Estimates for ideal, clean interfaces

1. cubic magnesium ditelluride (100) on a cubic beryllium sulfide (100) substrate: ML-estimated r2SCAN+rVV10 separation work 0.8 J m⁻²
2. hexagonal Nb₃S₄(101̄0) on a trigonal platinum diselenide (0001) substrate: ML-estimated r2SCAN+rVV10 separation work 1.2 J m⁻²